AgTl3Cu4Te2O12 (P4/nmm), at 300 K by ML-r²SCAN => median free path (heat carriers) 1.47 nm
Mn2FeS3O12F3 (P-1), at 300 K by ML-r2SCAN+U => median free path (heat carriers) 6.6 nm
Ca4BaTe5 (I4/mmm), at 300 K by ML-r2SCAN+rVV10 => median free path (heat carriers) 30.5 nm
Pd2KS3 (P-3m1), at 300 K by ML-r²SCAN => median free path (heat carriers) 16.9 nm
AgYSeTe (P21), at 300 K by ML-r²SCAN => median free path (heat carriers) 23.1 nm
InGaF6 (R-3), at 300 K by ML-r2SCAN+U => median free path (heat carriers) 22.6 nm
AlKSiS4 (P21), at 300 K by ML-r²SCAN => median free path (heat carriers) 3.63 nm
Cu2Ca3O4Cl2 (I4/mmm), at 300 K by ML-r2SCAN+rVV10 => median free path (heat carriers) 6.2 nm
La16MnCd4Cu3S32 (R3m), at 300 K by ML-r²SCAN => median free path (heat carriers) 44 nm
PuBa6O8 (P4/nmm), at 300 K by ML-r2SCAN+U => median free path (heat carriers) 11.4 nm
Ag2GeSnTe3S (Cm), at 300 K by ML-r2SCAN+rVV10 => median free path (heat carriers) 12.0 nm
Rh3Ga6AlO15 (Fmmm), at 300 K by ML-r²SCAN => median free path (heat carriers) 109 nm
Cr4Co3ScO12 (Im-3), at 300 K by ML-r2SCAN+U => median free path (heat carriers) 14.1 nm
Al4CdSb4Se (R3m), at 300 K by ML-r²SCAN => median free path (heat carriers) 87 nm
YCl3 (Pmmn), at 300 K by ML-r²SCAN => median free path (heat carriers) 10.4 nm
Ba3CaSb3RuF20 (P-1), at 300 K by ML-r²SCAN => median free path (heat carriers) 8.1 nm
Ni4Co7MgTe7O36 (Cmc21), at 300 K by ML-r2SCAN+U => median free path (heat carriers) 65 nm
Rb6TeS6 (R-3), at 300 K by ML-r²SCAN => median free path (heat carriers) 20.1 nm
B4GeO8 (F-43m), at 300 K by ML-r²SCAN => median free path (heat carriers) 172 nm
CaBi2B4O10 (P-1), at 300 K by ML-r²SCAN => median free path (heat carriers) 17.6 nm
Zr3Zn2O8 (P4332), at 300 K by ML-r²SCAN => median free path (heat carriers) 111 nm
HfRu2Ge (Fm-3m), at 300 K by ML-r²SCAN => median free path (heat carriers) 26.1 nm
Tl3Nb5Tb2B2O20 (P-62m), at 300 K by ML-r²SCAN => median free path (heat carriers) 1.68 nm
Bi2Li6Te3S3 (P3), at 300 K by ML-r²SCAN => median free path (heat carriers) 23.2 nm